Machine-learning estimates, not calculations

We ran ML-predicted r2SCAN+rVV10 on P63/mmc PtSn(10-10) on Fm-3m HoTe(100) and found that its work per unit area to separate the interface into two free surfaces is 1.47 J/m^2.